A fitted model's guesses (not calculations)

silicon zirconium oxynitride glass (Zr/(Si+Zr) = 0.27, N/(N+O) = 0.38)
functional: ML-r2SCAN with HSE06's shift
remark: a learned potential made the glass; this method failed a lab check
predicted Tauc optical gap: 3.9 eV